ZnK2Rb2Sb2 (R-3m)
functional: ML-r²SCAN + SOC
valence-band spin-splitting strength αv: 0.000 eV Å

BaAl2S4 (Cccm)
functional: ML-r²SCAN + SOC
valence-band spin-splitting strength αv: 0.000 eV Å

PbCs2SrSe4 (P2/m)
functional: ML-r²SCAN + SOC
valence-band spin-splitting strength αv: 0.000 eV Å

Ba7CaB4H4C8 (Pnma)
functional: ML-r²SCAN + SOC
valence-band spin-splitting strength αv: 0.000 eV Å

InScZnTe4 (C2/m)
functional: ML-r²SCAN + SOC
valence-band spin-splitting strength αv: 0.000 eV Å

C9H5ClN2OFe (P-1)
functional: ML-r²SCAN + SOC
valence-band spin-splitting strength αv: 0.000 eV Å

Nb2Sr2O7 (Ima2)
functional: ML-r²SCAN + SOC
valence-band spin-splitting strength αv: 0.078 eV Å

NbYTl2O6 (Fm-3m)
functional: ML-r²SCAN + SOC
valence-band spin-splitting strength αv: 0.000 eV Å

InFeMg3N4 (P3m1)
functional: ML-r²SCAN + SOC
valence-band spin-splitting strength αv: 0.057 eV Å

Li2H4Te2O7 (P-1)
functional: ML-r²SCAN + SOC
valence-band spin-splitting strength αv: 0.000 eV Å

RhZn2KCs5Cl14 (P4212)
functional: ML-r²SCAN + SOC
valence-band spin-splitting strength αv: 0.024 eV Å

LuTlGeS3 (P21/m)
functional: ML-r²SCAN + SOC
valence-band spin-splitting strength αv: 0.000 eV Å

CuY3Li10S11 (R-3)
functional: ML-r²SCAN + SOC
valence-band spin-splitting strength αv: 0.000 eV Å

Cu4Fe3GaO8 (Pm-3)
functional: ML-r²SCAN + SOC
valence-band spin-splitting strength αv: 0.000 eV Å

Na2CuPbO4 (P2/m)
functional: ML-r²SCAN + SOC
valence-band spin-splitting strength αv: 0.000 eV Å

BaAgScS3 (Pnma)
functional: ML-r²SCAN + SOC
valence-band spin-splitting strength αv: 0.000 eV Å